A fitted model's guesses for possibly hypothetical materials (not simulated directly).

compound & method & remark & dielectric constant κ (static) \\
\hline
amorphous Si72P18Na5Ba5 oxide & ML-r²SCAN & a learned potential made the glass & 4.68 \\